Rough figures, taken from calculations and perturbed at random

Within approximate HSE, migration of the Ga interstitial in aluminium nitride (3+ charge state) is found to have a migration barrier (within the (0 0 1) plane) of 1.16 eV.

N migration by the interstitial mechanism in MoS2 [P63/mmc] (bulk 2H, charge -1) was studied in approximate r²SCAN, where its migration barrier (within the (0 0 1) plane) equals 2.58 eV.

Within approximate r²SCAN, vacancy-assisted diffusion of substitutional Ca on Ga sites in gallium(III) arsenide (4- charge state) (remark: The guest and the vacancy have formal charges of one sign, so they may repel, and be kept together only by the definition; The r2SCAN search in 216 sites also met a path whose top is at only about 1.9 eV; The lowest form's or the saddle's largest moves, in the smaller cell and then in HSE06, add up to over 0.8 Å, so HSE06's value is less sure) is found to have a migration barrier (in all three dimensions) of 2.5 eV.

Within approximate HSE, migration of the Fe interstitial in boron nitride [F-43m, No. 216] (zinc-blende, neutral charge state, unpaired electrons: 2) is found to have a migration barrier (in all three dimensions) of 1.06 eV.